Machine-learned estimates follow: all values approximate what the named method would give, and none is a calculation or measurement. Some random noise has been added.

For reference, the ML-estimated HSE06 hybrid DFT binding energy of the added interstitial for the defect in diamond-cubic Ge (Fd$\bar{3}$m, No. 227) made by adding the C interstitial to the vacancy-dopant cluster Mg2V (remark: all defects neutral) is 3.76 eV.
System: a nearest-neighbor W_Ge–Zr_Ge pair in zinc-blende Si0.5Ge0.5 (F-43m, cubic, ordered alloy); functional: ML-estimated HSE06 hybrid DFT; association energy (neutral defects, isolated defects minus complex): 0.7 eV.
Turning to Sn(100) bonded to MnP-structured PtSi(210) with 8.3 atoms/nm² of O in between (remark: not checked against measurements), the ML-estimated r2SCAN meta-GGA work of separation amounts to 1.2 J/m^2.
Within ML-estimated HSE06 hybrid DFT, the association energy (positive = bound) for neutral pair from neutral constituents for the Mo-Sb pair (Mo_i–Sb_Si) in Si comes to 0.15 eV.
The pair binding energy (> 0 is attractive) for neutral defects obtained with ML-estimated HSE06 hybrid DFT for a complex of interstitial vanadium and a nitrogen substitutional on arsenic in zinc-blende AlAs (F4̄3m) is 0.55 eV.
What does ML-estimated r2SCAN meta-GGA give for the segregation energy (energy change on moving the dopant from inside the semiconductor to its most stable interface site) of one Zn atom in place of a host Si atom sitting between the Sc3Si5 (AlB2 type with ordered vacancies) film and the SiGe(110) surface (remark: an idealized interface)? -0.75 eV.
The ML-estimated HSE06 hybrid DFT number for the binding energy (neutral pair from neutral constituents, positive = bound) of the (Al_Ga + C_O) complex in monoclinic gallium oxide is about -0.91 eV.
The ML-estimated r2SCAN meta-GGA result for the dopant segregation energy (best interface site relative to the semiconductor interior, negative if the interface is preferred) of Sn at a site normally held by Si at the plane of contact between Yb (fcc) and Si(110) (remark: an idealized interface) is about -0.93 eV.
The ML-estimated HSE06 hybrid DFT data give the complex binding energy for neutral pair from neutral constituents (> 0 is attractive) for the vacancy–silicon complex (VSn–SiSn) in α-SnO as 1.28 eV.
Entry for the Cl$_{i}$-Mn$_{i}$ associate in CuAu-I ordered In$_{0.5}$Ga$_{0.5}$As (an ordered alloy): ML-estimated HSE06 hybrid DFT binding energy E$_{b}$ (isolated defects minus complex) for neutral pair from neutral constituents = 1.0 eV.
Modelling Sr(001) in contact with Ti-terminated aluminium diboride-structured TiB2(0001) across an interface containing 1.17 ML of N (remark: not checked against measurements) with ML-estimated r2SCAN meta-GGA, one finds that the relaxed work of separation (cost per unit area of detaching the film, with the impurity on the more favourable face) is 1.83 J/m^2.
Using ML-estimated HSE06 hybrid DFT, we find that the pairing energy (neutral pair from neutral constituents, positive if bound) for a pair made of substitutional Bi on the Sn site and interstitial Ru (Bi_Sn–Ru_i) in rutile tin dioxide (P42/mnm, tetragonal) is about 1.2 eV.
With the ML-estimated HSE06 hybrid DFT functional, the pairing energy (neutral pair from neutral constituents, > 0 is attractive) for a defect pair of substitutional In on the Ge site and substitutional In on the Ge site in rutile GeO<sub>2</sub> works out to about 0.0 eV.
In the case of an extra N atom between lattice sites at the TaS2 (relaxed from COD 9007815)/Si(100) interface (remark: an idealized interface), the dopant segregation energy from ML-estimated r2SCAN meta-GGA is -0.40 eV.
For the complex formed when one Ta atom in an interstitial position joins the vacancy-dopant cluster Se2V in diamond cubic silicon (Fd3̄m, cubic) (remark: all defects neutral), the incremental interstitial binding energy expected from ML-estimated HSE06 hybrid DFT is about 2.4 eV.
